CsK$_2$AgO$_2$ in Pnnm, #58 by ML-r2SCAN shifted to the HSE06 gap -> predicted onset above band gap 0.327 eV
In4SnTe7 in Pmn21 by ML-HSE06 hybrid DFT -> predicted least direct gap 1.69 eV